# Approximate values from a learned model for materials that may not exist (not first-principles results)

PbHf0.25Sn0.75O3/LaSc0.75In0.25O3 on BiLuO3(001) / an ML model of a dielectric-dependent hybrid with spin–orbit coupling (remark: this method failed a lab check) / CBO (LaSc<sub>0.75</sub>In<sub>0.25</sub>O<sub>3</sub> − PbHf<sub>0.25</sub>Sn<sub>0.75</sub>O<sub>3</sub>): 2.34 eV
CaSnO<sub>3</sub>/K<sub>x</sub>Ag<sub>1−x</sub>NbO<sub>3</sub> (x = 0.5), pseudomorphic on CaHfO<sub>3</sub>(001) / an ML model of a dielectric-dependent hybrid with spin–orbit coupling (remark: this method failed a lab check) / CBO (K<sub>0.5</sub>Ag<sub>0.5</sub>NbO<sub>3</sub> − CaSnO<sub>3</sub>): -1.02 eV
Sr<sub>x</sub>Pb<sub>1−x</sub>ZrO<sub>3</sub> (x = 0.5)/YLuO<sub>3</sub>, pseudomorphic on BaTiO<sub>3</sub>(001) / an ML model of a dielectric-dependent hybrid with spin–orbit coupling (remark: this method failed a lab check) / CBO (YLuO<sub>3</sub> − Sr<sub>0.5</sub>Pb<sub>0.5</sub>ZrO<sub>3</sub>): 2.03 eV
CaSn<sub>x</sub>Ti<sub>1−x</sub>O<sub>3</sub> (x = 0.5)/PbTi<sub>x</sub>Ge<sub>1−x</sub>O<sub>3</sub> (x = 0.25), pseudomorphic on SrTiO<sub>3</sub>(001) / an ML model of a dielectric-dependent hybrid with spin–orbit coupling (remark: this method failed a lab check) / CBO (PbTi<sub>0.25</sub>Ge<sub>0.75</sub>O<sub>3</sub> − CaSn<sub>0.5</sub>Ti<sub>0.5</sub>O<sub>3</sub>): -1.23 eV
Ba0.5Pb0.5Hf0.5Ti0.5O3/Ba0.5Ca0.5Zr0.25Hf0.75O3 on LaInO3(001) / an ML model of a dielectric-dependent hybrid with spin–orbit coupling (remark: this method failed a lab check) / CBO (Ba<sub>0.5</sub>Ca<sub>0.5</sub>Zr<sub>0.25</sub>Hf<sub>0.75</sub>O<sub>3</sub> − Ba<sub>0.5</sub>Pb<sub>0.5</sub>Hf<sub>0.5</sub>Ti<sub>0.5</sub>O<sub>3</sub>): 1.38 eV
β-Al<sub>x</sub>In<sub>1−x</sub>GaO<sub>3</sub> (x = 0.5)/β-(Al<sub>x</sub>In<sub>1−x</sub>)<sub>2</sub>O<sub>3</sub> (x = 0.75), pseudomorphic on β-In<sub>0.25</sub>Ga<sub>1.75</sub>O<sub>3</sub>(010) / an ML model of a dielectric-dependent hybrid with spin–orbit coupling (remark: this method failed a lab check) / CBO (β-Al<sub>1.5</sub>In<sub>0.5</sub>O<sub>3</sub> − β-Al<sub>0.5</sub>In<sub>0.5</sub>GaO<sub>3</sub>): 0.89 eV
β-Al<sub>1.5</sub>In<sub>0.25</sub>Ga<sub>0.25</sub>O<sub>3</sub>/β-Al<sub>0.75</sub>In<sub>0.5</sub>Ga<sub>0.75</sub>O<sub>3</sub>, pseudomorphic on β-Ga<sub>2</sub>O<sub>3</sub>(−201) / an ML model of a dielectric-dependent hybrid with spin–orbit coupling (remark: this method failed a lab check) / CBO (β-Al<sub>0.75</sub>In<sub>0.5</sub>Ga<sub>0.75</sub>O<sub>3</sub> − β-Al<sub>1.5</sub>In<sub>0.25</sub>Ga<sub>0.25</sub>O<sub>3</sub>): -0.80 eV
junction between La₀.₅Y₀.₅Al₀.₅In₀.₅O₃ and NaNbO₃ on BiAl₀.₂₅Sc₀.₇₅O₃(001) / an ML model of a dielectric-dependent hybrid with spin–orbit coupling (remark: this method failed a lab check) / CBO (NaNbO<sub>3</sub> − La<sub>0.5</sub>Y<sub>0.5</sub>Al<sub>0.5</sub>In<sub>0.5</sub>O<sub>3</sub>): -2.84 eV
β-AlGaO<sub>3</sub>/β-Al<sub>0.25</sub>In<sub>0.25</sub>Ga<sub>1.5</sub>O<sub>3</sub>, pseudomorphic on β-Ga<sub>2</sub>O<sub>3</sub>(001) / an ML model of a dielectric-dependent hybrid with spin–orbit coupling (remark: this method failed a lab check) / CBO (β-Al<sub>0.25</sub>In<sub>0.25</sub>Ga<sub>1.5</sub>O<sub>3</sub> − β-AlGaO<sub>3</sub>): -0.89 eV
Y<sub>x</sub>Bi<sub>1−x</sub>ScO<sub>3</sub> (x = 0.5)/CaHfO<sub>3</sub>, pseudomorphic on AgSbO<sub>3</sub>(001) / an ML model of a dielectric-dependent hybrid with spin–orbit coupling (remark: this method failed a lab check) / CBO (CaHfO<sub>3</sub> − Y<sub>0.5</sub>Bi<sub>0.5</sub>ScO<sub>3</sub>): 1.16 eV
β-AlGaO<sub>3</sub>/β-Al<sub>x</sub>In<sub>1−x</sub>GaO<sub>3</sub> (x = 0.75), pseudomorphic on β-In<sub>0.25</sub>Ga<sub>1.75</sub>O<sub>3</sub>(010) / an ML model of a dielectric-dependent hybrid with spin–orbit coupling (remark: this method failed a lab check) / CBO (β-Al<sub>0.75</sub>In<sub>0.25</sub>GaO<sub>3</sub> − β-AlGaO<sub>3</sub>): -0.50 eV
La0.5Bi0.5Ga0.75In0.25O3/LaAlO3 on LaAlO3(001) / an ML model of a dielectric-dependent hybrid with spin–orbit coupling (remark: this method failed a lab check) / CBO (LaAlO<sub>3</sub> − La<sub>0.5</sub>Bi<sub>0.5</sub>Ga<sub>0.75</sub>In<sub>0.25</sub>O<sub>3</sub>): 0.87 eV